Learned estimates of DFT results for known or invented materials (not first-principles results).

With ML-r2SCAN+rVV10, we obtain for the (210) surface of CsHgSb (Pmna) a surface energy σ of 0.3 J/m2.

Calculations on a monoclinic AgMo<sub>2</sub>PSe<sub>3</sub>(010) slab (No. 6) with ML-r2SCAN+rVV10 yield a surface energy σ of 1.1 J/m2.